Formula, Theory, Remark, Result
non-crystalline SrLaSiOx (Sr:La:Si = 48:27:25), ML-r2SCAN, a learned potential made the glass, predicted band gap Eg including band-tail states 3.84 eV
"non-crystalline As–Sb–S (5 at.% As, 42 at.% Sb and 53 at.% S)", ML-HSE06, a learned potential made the glass, predicted band gap (tail states excluded) 2.12 eV
"non-crystalline Si–Sb–Se (60 at.% Si, 11 at.% Sb and 29 at.% Se)", ML-HSE06, a learned potential made the glass, predicted band gap (tail states excluded) 1.88 eV
non-crystalline GeSrAlOx (Ge:Sr:Al = 49:34:17), ML-HSE06, a learned potential made the glass, predicted band gap Eg including band-tail states 4.76 eV
amorphous Sc54Si46 oxynitride with 6% N, ML-r2SCAN, a learned potential made the glass, predicted band gap Eg including band-tail states 3.75 eV
non-crystalline AlMgTeTiOx (Al:Mg:Te:Ti = 64:17:11:8), ML-HSE06, a learned potential made the glass, predicted band gap Eg including band-tail states 4.36 eV
"non-crystalline Ge–Sb–S (31 at.% Ge, 19 at.% Sb and 50 at.% S)", ML-r²SCAN+D3, a learned potential made the glass, predicted band gap (tail states excluded) 1.55 eV
"non-crystalline Ca–Ge–S (10 at.% Ca, 14 at.% Ge and 76 at.% S)", ML-r²SCAN+D3, a learned potential made the glass, predicted band gap (tail states excluded) 2.33 eV
amorphous Ge19Si12Se69, ML-r²SCAN+D3, a learned potential made the glass, predicted band gap (tail states excluded) 1.85 eV
non-crystalline TaSiOx (Ta:Si = 63:37), ML-r2SCAN, a learned potential made the glass, predicted band gap Eg including band-tail states 3.86 eV
non-crystalline TiSiYOx (Ti:Si:Y = 69:19:12), ML-HSE06, a learned potential made the glass, predicted band gap Eg including band-tail states 4.11 eV
non-crystalline As–Te (12 at.% As and 88 at.% Te), ML-r²SCAN+D3, a learned potential made the glass, predicted band gap (tail states excluded) 0.85 eV
"non-crystalline Si-Al-La-O-N (cation ratio Si:Al:La = 54:31:15, N/(N+O) = 0.12)", ML-r2SCAN, a learned potential made the glass, predicted band gap Eg including band-tail states 3.62 eV
non-crystalline SiLaTaOx (Si:La:Ta = 58:29:13), ML-HSE06, a learned potential made the glass, predicted band gap Eg including band-tail states 5.52 eV
amorphous Ge23As4Se73, ML-HSE06, a learned potential made the glass, predicted band gap (tail states excluded) 2.38 eV
"non-crystalline Ta-Si-La-O-N (cation ratio Ta:Si:La = 51:31:18, N/(N+O) = 0.29)", ML-HSE06, a learned potential made the glass, predicted band gap Eg including band-tail states 3.62 eV
"non-crystalline Ge–Te–S (42 at.% Ge, 37 at.% Te and 21 at.% S)", ML-HSE06, a learned potential made the glass, predicted band gap (tail states excluded) 1.49 eV
"non-crystalline As–Te–S (37 at.% As, 55 at.% Te and 8 at.% S)", ML-r²SCAN+D3, a learned potential made the glass, predicted band gap (tail states excluded) 1.04 eV
amorphous Sr42Si38Ti20 oxynitride with 32% N, ML-HSE06, a learned potential made the glass, predicted band gap Eg including band-tail states 3.54 eV
non-crystalline SiScYLaOx (Si:Sc:Y:La = 39:35:19:7), ML-r2SCAN, a learned potential made the glass, predicted band gap Eg including band-tail states 4.39 eV
non-crystalline LaTaSiOx (La:Ta:Si = 52:24:24), ML-HSE06, a learned potential made the glass, predicted band gap Eg including band-tail states 5.29 eV
amorphous As19Bi9Te72, ML-HSE06, a learned potential made the glass, predicted band gap (tail states excluded) 1.22 eV
"non-crystalline Si-Y-O-N (cation ratio Si:Y = 73:27, N/(N+O) = 0.35)", ML-HSE06, a learned potential made the glass, predicted band gap Eg including band-tail states 4.53 eV
"non-crystalline Ge–Si–Se (8 at.% Ge, 32 at.% Si and 60 at.% Se)", ML-r²SCAN+D3, a learned potential made the glass, predicted band gap (tail states excluded) 2.14 eV